Machine-learning estimates, not calculations

P63/mmc MoS2(0001) on R-3 ScCl3(0001); surrogate r2SCAN+rVV10; work of interfacial separation 0.2 J/m²
Au(001) on Li2O(111) (antifluorite structure); surrogate r2SCAN+rVV10 (remark: this method failed a lab check: a work of adhesion's change between two substrates); work of separation (WoS) 0.8 J/m²
Pm-3m NbIr3(111) on P63/mmc Ru(10-11); surrogate r2SCAN+rVV10; work of interfacial separation 5.9 J/m²
CuZn(110)/W5Si3-structured Mo5Si3(101); surrogate r2SCAN+rVV10 (remark: this method has passed no lab check, and failed one on pairs that react); work of separation (WoS) 3.1 J/m²